Estimated by a model fitted to DFT

{"compound": "P63/mmc BaAgP(10-10) on P63mc BeO(11-20)", "method": "estimated r²SCAN+rVV10", "work of interfacial separation [J/m^2]": 0.4}
{"compound": "cubic C(110) covered by monoclinic Ta2Te3(20-1)", "method": "estimated r²SCAN+rVV10", "remark": "this method failed a lab check: work of separation", "work of interfacial separation [J/m^2]": 0.42}
{"compound": "tetragonal Cs2HgO2(110) covered by hexagonal Zr5Ge3(10-10)", "method": "estimated r²SCAN+rVV10", "remark": "this method failed a lab check: work of separation", "work of interfacial separation [J/m^2]": 2.44}
{"compound": "Pm-3m Pd3Sn(111) on Fddd TiGe2(010)", "method": "estimated r²SCAN+rVV10", "work of interfacial separation [J/m^2]": 2.74}
{"compound": "orthorhombic Ca2Ge(001) covered by cubic CaS(100)", "method": "estimated r²SCAN+rVV10", "work of interfacial separation [J/m^2]": 0.75}
{"compound": "P6/mmm NbAu2(10-10) on Im-3m Ta(110)", "method": "estimated r²SCAN+rVV10", "work of interfacial separation [J/m^2]": 5.01}
{"compound": "trigonal Ni2In3(0001) covered by cubic Cu(100)", "method": "estimated r²SCAN+rVV10", "work of interfacial separation [J/m^2]": 2.32}
{"compound": "cubic Al(110) covered by hexagonal PtSb(10-11)", "method": "estimated r²SCAN+rVV10", "work of interfacial separation [J/m^2]": 2.92}
{"compound": "tetragonal Cu2ZnSnS4(100) covered by cubic LuS(100)", "method": "estimated r²SCAN+rVV10", "remark": "this method failed a lab check: work of separation", "work of interfacial separation [J/m^2]": 1.56}
{"compound": "P4/nmm ZrSiSe(001) on P21/m ZrSe3(001)", "method": "estimated r²SCAN+rVV10", "remark": "this method failed a lab check: work of separation", "work of interfacial separation [J/m^2]": 0.32}
{"compound": "tetragonal TiAl(101) covered by cubic TbTe(100)", "method": "estimated r²SCAN+rVV10", "work of interfacial separation [J/m^2]": 1.49}
{"compound": "rhombohedral SrZrN2(10-14) covered by cubic Li2AgSb(110)", "method": "estimated r²SCAN+rVV10", "work of interfacial separation [J/m^2]": 0.84}
{"compound": "hexagonal Re(10-11) covered by cubic ErMg(110)", "method": "estimated r²SCAN+rVV10", "work of interfacial separation [J/m^2]": 3.75}
{"compound": "orthorhombic YGe(010) covered by orthorhombic TaB(010)", "method": "estimated r²SCAN+rVV10", "work of interfacial separation [J/m^2]": 3.46}
{"compound": "cubic LaP(100) covered by cubic BaMoO3(100)", "method": "estimated r²SCAN+rVV10", "remark": "this method failed a lab check: work of separation", "work of interfacial separation [J/m^2]": 1.41}
{"compound": "monoclinic NdSe2(10-2) covered by hexagonal Co(10-10)", "method": "estimated r²SCAN+rVV10", "remark": "this method failed a lab check: work of separation", "work of interfacial separation [J/m^2]": 2.08}